Predictions of a model fitted to DFT for possibly hypothetical materials (not simulated directly)

LaScO3/LaGa0.25Sc0.75O3 heterostructure on LaGa0.25Sc0.75O3(001); an ML model of a dielectric-dependent hybrid+SOC (remark: this method failed a lab check); valence band discontinuity ΔE_v (positive if higher in the first layer): -0.02 eV
Pt6BBi2 (20-1) surface (C2/m); ML-RPBE; E_ads of CO (RPBE): -1.23 eV